InEuPbTe3 (Cm) / ML-r²SCAN (remark: without LO-TO splitting) / highest zone-center phonon 134 cm-1